Calculated results with some random noise added

Compound, Space group, System, Functional, Remark, Result
HfZrO4, Pc, "Sc on Hf's site next to Si on Hf's site, an ordered alloy", approximate HSE, -, "binding energy (neutral defects, isolated defects minus complex) 0.86 eV"
zinc-blende gallium arsenide, -, Ga-on-As antisite defect complexed with a Cu-for-Ga substitution (Ga_As–Cu_Ga), approximate HSE, Cu_Ga–Ga_As can rearrange into a lower defect, (-1/-2) charge transition level above the VBM 0.82 eV
CuAu-type InGaAs2, -, "Te-for-As substitution complexed with a Sn-for-In substitution (Te_As–Sn_In), ordered alloy structure", approximate HSE, -, "binding energy (neutral defects, isolated defects minus complex) -0.17 eV"
monoclinic hafnium oxide, -, interstitial H atom complexed with a Sr-for-Hf substitution (H_i–Sr_Hf), approximate HSE, the host may rearrange around Sr_Hf–H_i(+1), (+1/-1) charge transition level above the VBM 1.69 eV
zinc-blende ZnS, "F-43m, no. 216", "Ru interstitial migration, q=+2", approximate r²SCAN, "If the spin changes on the way, to 2 unpaired electrons, the barrier in r2SCAN in the smaller cell could be as low as 1.80 eV; If the spin changes on the way, to 4 unpaired electrons, the barrier in r2SCAN could be as low as 1.71 eV; If the spin changes on the way, to 4 unpaired electrons, the barrier in HSE06 could be as low as 1.87 eV", 3D migration energy barrier E_m 1.94 eV
alpha-gallium nitride, -, N vacancy complexed with a Mg-for-Ga substitution (V_N–Mg_Ga), approximate HSE, -, (+2/0) charge transition level above the VBM 0.85 eV
2H-tungsten diselenide, -, Nb-for-W substitution complexed with a N-for-Se substitution (Nb_W–N_Se), approximate HSE, -, "binding energy (neutral defects, isolated defects minus complex) 0.07 eV"
anatase (titanium dioxide), -, F-for-O substitution complexed with an Al-for-Ti substitution (F_O–Al_Ti), approximate HSE, -, "binding energy (neutral defects, isolated defects minus complex) 3.65 eV"
alpha-Al2O3, R-3c, N on O's site next to N on O's site, approximate HSE, -, "binding energy ((N_O-N_O)^+2 formed from N_O^+1 + N_O^+1, isolated defects minus complex) 2.92 eV"
wurtzite AlN, P63mc, Si on Al's site next to Ti on Al's site, approximate HSE, -, "binding energy ((Si_Al-Ti_Al)^+2 formed from Si_Al^+1 + Ti_Al^+1, isolated defects minus complex) -0.28 eV"
quartz (silica), "P3221, no. 154", interstitial F atom complexed with a C-for-Si substitution (F_i–C_Si), approximate HSE, C_Si–F_i(+1) can rearrange into a lower defect; C_Si–F_i can rearrange into a lower defect; F_i(+1) can rearrange into a lower defect; F_i can rearrange into a lower defect, "binding energy (p-type limit, E_F = E_v, isolated defects minus complex) 1.13 eV"
hexagonal boron nitride, "P63/mmc, no. 194", "Al interstitial migration, q=+3", approximate r²SCAN, -, migration energy in the (0 0 1) plane 0.54 eV